Machine-learning estimates for known or invented materials (not simulated directly).

CaCu$_{2}$Si (P6$_{3}$/mmc, No. 194) / ML-r2SCAN, quasi-harmonic to first order / mean linear thermal expansion coefficient at 300 K from r2SCAN 15 ppm/°C
a-Hf$_{0.82}$Si$_{0.18}$O$_{1.714}$N$_{0.19}$ / ML-r2SCAN+rVV10 (remark: a learned potential made the glass) / energy of formation ΔE$_{f}$ -3.4 eV/atom
ZrH$_{2}$S (R3m, No. 160), pair of H_Zr and Zr_H antisite defects, charge: 0 / ML-r2SCAN+rVV10 / defect formation energy E$_{form}$ of a closely spaced antisite pair 7.1 eV
Ag$_{2}$Ga$_{2}$SeS$_{3}$ (C2, No. 5), point defect V$_\text{S}$, defect formation energy minimized over growth conditions / ML-r2SCAN with HSE06 band edges (remark: further charges may be stable) / defect formation energy with E$_{F}$ halfway between the VBM and CBM 1.5 eV